Estimates for ideal, clean interfaces

Crystal	Method	Remark	Reversible work per unit area to separate the interface into two free surfaces [J/m²]
ScPO4(100) with an Ir(001) overlayer	ML-predicted r²SCAN+rVV10	this method failed a lab check: a work of adhesion's change between two substrates	0.94